amorphous Ge21Te25S35Ga19 / ML-r²SCAN+D3 (remark: a learned potential made the glass) / formation energy per atom -0.32 eV atom⁻¹
non-crystalline titanium magnesium silicon oxide (Mg/(Ti+Mg+Si) = 0.28, Si/(Ti+Mg+Si) = 0.1) / ML-r2SCAN (remark: a learned potential made the glass) / formation energy per atom -2.91 eV atom⁻¹
amorphous Si13Ge23Sb5S59 / ML-r²SCAN+D3 (remark: a learned potential made the glass) / formation energy per atom -0.36 eV atom⁻¹
non-crystalline SiAlYON (26.5 at.% Si, 6.9 at.% Al, 2.9 at.% Y, 55.4 at.% O and 8.3 at.% N) / ML-r2SCAN (remark: a learned potential made the glass) / formation energy per atom -2.73 eV atom⁻¹
amorphous Ge26Si27Se26S21 / ML-r²SCAN+D3 (remark: a learned potential made the glass) / formation energy per atom -0.21 eV atom⁻¹
non-crystalline TiSiAlON (14.5 at.% Ti, 13 at.% Si, 9.7 at.% Al, 49.7 at.% O and 13.2 at.% N) / ML-r2SCAN (remark: a learned potential made the glass) / formation energy per atom -2.57 eV atom⁻¹
non-crystalline Te-Se-S-As-Sb (23 at.% Se, 21 at.% S, 17 at.% As and 10 at.% Sb, balance Te) / ML-r²SCAN+D3 (remark: a learned potential made the glass) / formation energy per atom -0.01 eV atom⁻¹
non-crystalline silicon titanium yttrium oxide (Si0.81Ti0.12Y0.07O1.965) / ML-r2SCAN (remark: a learned potential made the glass) / formation energy per atom -3.00 eV atom⁻¹
amorphous Sb70Sc30 oxide / ML-r2SCAN (remark: a learned potential made the glass) / formation energy per atom -2.25 eV atom⁻¹
non-crystalline magnesium aluminum silicon oxide (Al/(Mg+Al+Si) = 0.34, Si/(Mg+Al+Si) = 0.23) / ML-r2SCAN (remark: a learned potential made the glass) / formation energy per atom -2.98 eV atom⁻¹
amorphous As26Al7Se67 / ML-r²SCAN+D3 (remark: a learned potential made the glass) / formation energy per atom -0.12 eV atom⁻¹
non-crystalline Te-S-Ge-Al-Ga (21 at.% S, 20 at.% Ge, 8 at.% Al and 6 at.% Ga, balance Te) / ML-r²SCAN+D3 (remark: a learned potential made the glass) / formation energy per atom -0.24 eV atom⁻¹
non-crystalline TaSiSrON (20 at.% Ta, 9.1 at.% Si, 6 at.% Sr, 46.1 at.% O and 18.8 at.% N) / ML-r2SCAN (remark: a learned potential made the glass) / formation energy per atom -2.41 eV atom⁻¹
amorphous Ti39Sb33Sc28 oxide / ML-r2SCAN (remark: a learned potential made the glass) / formation energy per atom -2.69 eV atom⁻¹
non-crystalline Te-Ge-Se-As (19 at.% Ge, 19 at.% Se and 17 at.% As, balance Te) / ML-r²SCAN+D3 (remark: a learned potential made the glass) / formation energy per atom 0.03 eV atom⁻¹
amorphous Ti42Sr32Si26 oxide / ML-r2SCAN (remark: a learned potential made the glass) / formation energy per atom -3.16 eV atom⁻¹